Estimates for ideal, clean interfaces

- tetragonal PdHg (111) deposited on orthorhombic YGe₃ (010): ML-estimated r2SCAN+rVV10 W_sep 2.97 J m-2
- Im-3m Fe(110) on Pca21 ZrO2(100): ML-estimated r2SCAN+rVV10 (remark: this method failed a lab check: work of separation) W_sep 1.88 J m-2